All values below are estimates from a machine-learned model of what the named method would give, not calculations or measurements. Some random noise has been added.

The estimated HSE06 number for the interstitial binding energy (relative to the existing neutral cluster and a distant neutral interstitial, positive if bound) of an interstitial Na atom held at the vacancy-centred Sn4V cluster in germanium is about 0.9 eV.
The estimated r2SCAN value of the relaxed work of adhesion for the In(101)/Ti5Si3(10-10) (Mn5Si3 structure) interface after the addition of 2.6 Mn atoms per square nanometre (remark: not checked against measurements) is 1.80 J/m2.
What does estimated HSE06 give for the pair stabilization energy (energy saved by combining two neutral defects into a neutral complex) of germanium containing a substitutional C atom and N substituting for Ge as nearest neighbours? 0.6 eV.
For the energy of segregation (dopant at the optimal interface site minus dopant in the semiconductor) for an extra Cu atom between lattice sites where Ca meets Si(001) (remark: an idealized interface), the estimated r2SCAN value is -1.6 eV.
Note on one Na atom in an interstitial position immediately neighbouring a vacancy on the O sublattice in Cu2O: neutral-state binding energy with estimated HSE06 is 0.53 eV.
We consider Al at an interstitial site attached to the vacancy-centred S4V cluster in silicon, for which the estimated HSE06 attachment energy (one extra neutral interstitial joining a neutral cluster, positive if bound) is 0.8 eV.
Going by estimated HSE06, the complex binding energy (sum of the two neutral formation energies minus that of the neutral pair) for Bi substituting for O next to a single Ru interstitial in monoclinic ZrO2 should be 3.69 eV.
The estimated r2SCAN result for the interface segregation energy (referenced to the dopant inside the semiconductor, negative if the best interface site attracts it) of substitutional B at the boundary between Ge(111) and a film of Os (hcp) (remark: an idealized interface) is -0.48 eV.
For the pairing energy (isolated neutral defects minus neutral pair, positive if bound) of the first-neighbour pair formed by Se on the Si sublattice and the Pt_i defect in Si, estimated HSE06 yields 0.62 eV.
The binding energy (cost of moving the two defects far apart, all species neutral) that estimated HSE06 assigns to interstitial Pt and an extra Hf atom between lattice sites side by side in InP is 0.9 eV.
When a defect pair in fluorite CeO2 with Si substituting for O next to C on the O sublattice (remark: all defects neutral) is treated with estimated HSE06, the pair binding energy is 2.51 eV.
Here the minimum segregation energy (interface minus semiconductor interior, at the most favourable site) for the S_i defect in the interfacial region of HfH2/Si(001) (remark: an idealized interface) is given by estimated r2SCAN as -2.39 eV.
The entry for the NiAl(110)/WSi-ended W5Si3(110) (W5Si3 structure) stack with 4.5e14 Cr atoms per square centimetre between the layers (remark: not checked against measurements) records the estimated r2SCAN work of separation (relaxed, with the impurity staying on whichever surface gives the lower energy) as 2.82 J/m2.
The estimated HSE06 interstitial-to-cluster binding energy for Ge (Fd-3m) containing the Co interstitial attached to a vacancy with three Sb on neighbouring lattice sites (remark: all defects neutral) is 2.4 eV.
The entry for substitutional Al on the Ge site next to a substitutional Ca atom in germanium records the estimated HSE06 pair stabilization energy (energy saved by combining two neutral defects into a neutral complex) as about 0.5 eV.
With the estimated HSE06 functional, the defect-pair binding energy for a single Li interstitial and Mo substituting for Sn side by side in SnO (remark: all defects neutral) works out to about 0.5 eV.
